Estimated by a model fitted to DFT

Calculations on N on Si's site next to interstitial Li in diamond cubic Si (space group Fd-3m) with ML-estimated HSE yield an E_bind ((N_Si–Li_i) (q = 0) formed from N_Si (q = -1) + Li_i (q = +1), energy released on pairing) of 1.23 eV.

Calculations on substitutional N on the O site complexed with substitutional As on the Ga site in β-Ga2O3 (space group C2/m, #12) with ML-HSE yield an E_bind ((As_Ga–N_O) (q = -1) formed from As_Ga (q = 0) + N_O (q = -1), energy released on pairing) of 0.3 eV.

Calculations on Ag migration by the interstitial mechanism in ZrO2 (space group P42/nmc) (tetragonal, charge 0) with ML-predicted r²SCAN yield a migration barrier of 1.47 eV.

With ML-predicted HSE, we obtain for substitutional Li on the Ga site complexed with substitutional As on the Ga site in GaN an E_bind ((As_Ga–Li_Ga) (q = 0) formed from As_Ga (q = +2) + Li_Ga (q = -2), energy released on pairing) of 2.11 eV.

Calculations on substitutional Li on the Hf site complexed with substitutional Ba on the Hf site in monoclinic HfO2 with ML-estimated HSE (remark: shallow levels aren't counted) yield a (-3/-1) transition level above the valence band of 1.96 eV.

With ML-predicted HSE, we obtain for Li on Al's site next to interstitial N in α-Al2O3 (space group R-3c) (remark: shallow levels aren't counted) a (-1/0) acceptor level above the valence band of 2.66 eV.

With ML-HSE, we obtain for B on C's site next to interstitial N in 4H-SiC (space group P63mc) (remark: shallow levels aren't counted) a (0/+1) donor level above the valence band of 1.32 eV.

Calculations on Pt_i migration in MgO (2+ charge state) with ML-predicted r²SCAN yield a migration barrier of 1.37 eV.